Machine-learning estimates for possibly hypothetical materials (not first-principles results):

compound & theory & remark & n-SBH [eV] \\
\hline
Mo$_{3}$Ge/6H-SiC (0001) stack & ML-r2SCAN with HSE06 band edges & this method failed a lab check & 0.88 \\
Ti$_{2}$Pd$_{3}$/Si (001) stack & ML-r2SCAN with HSE06 band edges & this method failed a lab check & 0.50 \\
ZrRu on H-terminated diamond(001) & ML-r2SCAN with HSE06 band edges & this method failed a lab check & 3.91 \\
Ag3Sn on BAs(110) & ML-r2SCAN with HSE06 band edges & this method failed a lab check & 1.52 \\
TiNi$_{2}$Ga/In$_{2}$AsP (001) stack & ML-r2SCAN with HSE06 band edges & this method failed a lab check & -0.15 \\
Ga/c-BN (001) stack & ML-r2SCAN with HSE06 band edges & this method failed a lab check & 3.12 \\
ZrIr$_{3}$/Si (110) stack, with Ge segregation & ML-r2SCAN with HSE06 band edges & this method failed a lab check & 0.56 \\
La$_{4}$Rh$_{3}$/AlGaN$_{2}$ (10$\bar{1}$0) stack & ML-r2SCAN with HSE06 band edges & this method failed a lab check & 1.86 \\
HfRh/AlGaSb$_{2}$ (001) stack & ML-r2SCAN with HSE06 band edges & this method failed a lab check & 0.42 \\
NiAs$_{2}$/O-terminated diamond (001) stack & ML-r2SCAN with HSE06 band edges & this method failed a lab check & 2.98 \\
ZrH/GaN (000$\bar{1}$) stack & ML-r2SCAN with HSE06 band edges & this method failed a lab check & 0.54 \\
ScAl$_{3}$/Si (111) stack, with As segregation & ML-r2SCAN with HSE06 band edges & this method failed a lab check & 0.32 \\
MgIr$_{2}$/β-Ga$_{2}$O$_{3}$ ($\bar{2}$01) stack & ML-r2SCAN with HSE06 band edges & this method failed a lab check & 0.06 \\
SnP3 on Si(110) & ML-r2SCAN with HSE06 band edges & this method failed a lab check & 0.31 \\
ZrSi/diamond (111) stack & ML-r2SCAN with HSE06 band edges & this method failed a lab check & 4.08 \\
TiNi$_{3}$/Si (001) stack, with La segregation & ML-r2SCAN with HSE06 band edges & this method failed a lab check & 0.35 \\
LaZn4 on β-Ga2O3(001) & ML-r2SCAN with HSE06 band edges & this method failed a lab check & 0.01 \\
TaS2 on GaP(001) & ML-r2SCAN with HSE06 band edges & this method failed a lab check & 1.15 \\
Rh$_{2}$Ge/Si (111) stack & ML-r2SCAN with HSE06 band edges & this method failed a lab check & 0.64 \\
TiCu/ZnO (000$\bar{1}$) stack & ML-r2SCAN with HSE06 band edges & this method failed a lab check & -0.02 \\
TiGa$_{3}$/GaSb (110) stack & ML-r2SCAN with HSE06 band edges & this method failed a lab check & 0.38 \\
NbC/InGaAs$_{2}$ (001) stack & ML-r2SCAN with HSE06 band edges & this method failed a lab check & -0.17 \\
Zr$_{2}$Si/β-Ga$_{2}$O$_{3}$ ($\bar{2}$01) stack & ML-r2SCAN with HSE06 band edges & this method failed a lab check & -0.23 \\
HfOs on ZnSe(001) & ML-r2SCAN with HSE06 band edges & this method failed a lab check & 0.97 \\